Estimates, from a fitted model

Columns: ML-estimated E_g [electronvolts]; ML-estimated volume per atom [Å³/atom]; ML-estimated modulus of compression [GPa]; ML-estimated Debye temperature [kelvin]
PtNdBi2O6, 1.33 14.51 114 282
MnW0.9Mo0.1O4, 2.61 11.79 138 383
YSr2V0.4Nb0.6O6, 3.23 14.04 131 468
AgIn0.4Sc0.6Se2, 1.33 23.1 56 200
InP0.9Sb0.1, 1.12 26.2 66 286
Na1.5Cs0.5ZnBr4, 5.14 32.3 12.2 136
Mo2Sr3O9, 3.55 14.13 72 347
Ba3Sb0.12V1.88S4O16, 2.52 14.33 47.5 324
In1.6Ga0.4Te, 0.47 29.3 32.3 165
Ag4DyRbSe4, 1.37 24.8 44.5 175
La2SnS5, 1.50 22.3 77 298
monoclinic TiTe0.4Se2.6 (P21/m), 0.41 22.3 44.7 221
CuP15, 1.34 20.8 30.0 364
Cs8Ga2Pd6Se13, 1.35 31.8 20.4 138
HoH1.52O0.48, 1.72 11.59 97 391
SnZrCaBaN4, 2.12 16.03 105 398